Surrogate-model predictions

With estimated r²SCAN+rVV10, we obtain for Sn(110)/NbIr3(110) a work of separation of 3.71 J/m².
Calculations on TiGa3(112)/ZrSi2(010) with estimated r²SCAN+rVV10 yield a work of separation of 3.25 J/m².
Calculations on WB2(10-12)/VN(100) with estimated r²SCAN+rVV10 yield a work of separation of 2.84 J/m².
Calculations on HfSe3(101)/BaSiN2(010) with estimated r²SCAN+rVV10 yield a work of separation of 0.48 J/m².